Estimated by a model fitted to DFT

NiMnSb(110) grown on ferroelectric orthorhombic ZrO2(110) by surrogate r2SCAN+rVV10 (remark: this method failed a lab check: work of separation) -> W_sep 1.62 J m-2